ML-r2SCAN gives Cu2SiS3 (Cmc21) (at 300 K) a lattice thermal conductivity of 6.1 W/m·K.
ML-r²SCAN+rVV10 predicts that AgLaSnS4 (Imma) (at 300 K) has a lattice thermal conductivity of 1.34 W/m·K.
ML-r²SCAN+rVV10 predicts that CdTlPSe (R3m) (at 300 K) has a lattice thermal conductivity of 4.4 W/m·K.
ML-r2SCAN predicts that MgPtSiO5 (Cc) (at 300 K) has a lattice thermal conductivity of 11.2 W/m·K.
ML-r2SCAN predicts that Th13O14Te12 (I4/mmm) (at 300 K) has a lattice thermal conductivity of 4.6 W/m·K.
ML-r2SCAN gives RuSeS (P213) (at 300 K) a lattice thermal conductivity of 21.9 W/m·K.
ML-r2SCAN gives La3DyLu3BiO12 (Pnma) (at 300 K) a lattice thermal conductivity of 2.05 W/m·K.
ML-r2SCAN gives Al8SiO14 (Cm) (at 300 K) a lattice thermal conductivity of 19.2 W/m·K.
ML-r²SCAN+U gives CoGeNb2O8 (C2/m) (at 300 K) a lattice thermal conductivity of 7.0 W/m·K.
ML-r2SCAN predicts that Li3Sr2TaN4 (Pnnm) (at 300 K) has a lattice thermal conductivity of 2.48 W/m·K.
ML-r2SCAN predicts that K3Gd6Pd3Au5O21 (P-1) (at 300 K) has a lattice thermal conductivity of 2.80 W/m·K.
ML-r²SCAN+rVV10 predicts that LiBaAs (Ama2) (at 300 K) has a lattice thermal conductivity of 2.64 W/m·K.
ML-r2SCAN gives Li4MgZnO4 (I-42m) (at 300 K) a lattice thermal conductivity of 13.3 W/m·K.
ML-r2SCAN predicts that cubic indium germanate (at 300 K) has a lattice thermal conductivity of 2.61 W/m·K.
ML-r2SCAN gives Na2Ti6O13 (sodium hexatitanate) (C2/m) (at 300 K) a lattice thermal conductivity of 1.92 W/m·K.
ML-r2SCAN gives Cu3Ga3SiSe8 (P-4) (at 300 K) a lattice thermal conductivity of 5.1 W/m·K.